Approximate values: calculated results with some random noise added.

For the Ni host with Zn solute at T = 700 K, we find the approximate r²SCAN Gibbs energy of GB segregation to be 0.00 eV.
Using approximate r²SCAN, we find that the E_m (3D, upper bound) for Cr migration by the interstitial mechanism in HfO2 (P21/c, monoclinic, charge +3, unpaired electrons: 3) is about 3.0 eV.
Evaluating the pairing energy (positive = bound) for neutral pair from neutral constituents for the Al-Ti pair (Al_Si–Ti_Si) in 4H-SiC (P6_3mc, #186) (remark: a level of Al_Si(0) may be missing) with approximate HSE gives about -0.10 eV.
For reference, the approximate HSE E_c − ε(2+/+) for Ta on Zr's site next to interstitial O in monoclinic ZrO2 (P21/c) (remark: Ta_Zr–O_i(+1) is lower with its parts further apart) is about 4.30 eV.
With exchange and correlation described by approximate HSE, the pairing energy (positive = bound) for neutral pair from neutral constituents for Be on Ga's site next to Si on Ga's site in beta-Ga2O3 (C2/m) is 3.44 eV.
For the H interstitial at the interface between the Si layer and the underlying Si0.75Ge0.25(001) (2D concentration of 1.66×10¹⁴ atoms per cm²) (remark: the alloy is an ordered stand-in), the E(impurity at interface) − E(impurity in bulk Si) at the approximate r²SCAN level of theory is about 0.00 eV.
In approximate r2SCAN+rVV10 with HSE06 band edges, the electron barrier height associated with the cubic Au(111)/tetragonal MgF2(100) interface (remark: this method failed a lab check: a barrier's change between two metals on one substrate) is 3.43 eV.
Checked the approximate HSE pairing energy (positive = bound) for C_Si⁰ + H_i⁺ ⇌ (C_Si-H_i)⁺ for the C-H pair (C_Si–H_i) in 3C-SiC (F-43m, #216) and got about 1.71 eV.
Evaluating the electron barrier height for the Sc5Sn3/ZnO(10-10) interface (remark: this method failed its lab check) with approximate r2SCAN with HSE06 band edges gives -0.2 eV.
With the approximate r2SCAN+rVV10 functional, the work of separation W_sep for a hexagonal MnSb(10-11)/tetragonal Nd2O2Te(101) stack (remark: this method failed a lab check: work of separation) works out to 2.12 J/m^2.
Result for a-Ti0.50(Si,Ge)0.50/Si0.5Ge0.5 (contact sample 1, dopant: B on Ge, plane 3, site 3, NN: 2 Ge, 2 Si), approximate r2SCAN (Ansatz, unrelaxed) level, energy of segregation from the bulk: about -0.3 eV.
Method: approximate r²SCAN; property: ε(-/3-) − E_v; structure: the F-Mg pair (F_O–Mg_Si) in α-quartz SiO2 (remark: F_O–Mg_Si(-3) may not be converged; at or just beyond a band edge in HSE06); value: 6.51 eV.
Approximate r²SCAN predicts the unrelaxed interfacial separation energy per unit area for the Mo3Al/a-ZrO2 interface (remark: a learned potential made the glass) to be 2.17 J/m^2.
Applied to the La-H pair (La_Hf–H_i) in ordered Hf0.5Zr0.5O2 (Pc, #7, ordered alloy phase) (remark: the host may rearrange around La_Hf–H_i(+2)), approximate PBE0 gives the ε(2+/+) − E_v as 0.55 eV.
Note that the approximate HSE06 + spin-orbit coupling conduction band offset ΔE_c (positive if lower in InAs) for InAs/AlSb0.9375As0.0625 (substrate: InAs(001)) is about 1.16 eV.
In the case of Ba on Hf's site next to Ca on Hf's site in monoclinic HfO2 (P21/c) (remark: the host may rearrange around Ba_Hf–Ca_Hf(0)), the metastable ε(0/-) − E_v from approximate r²SCAN is 0.79 eV.
Approximate r2SCAN+rVV10 with HSE06 band edges valence band offset ΔE_v (positive if lower in PdF4) for the orthorhombic MgSiN2(010)/orthorhombic PdF4(100) interface: about 0.39 eV.
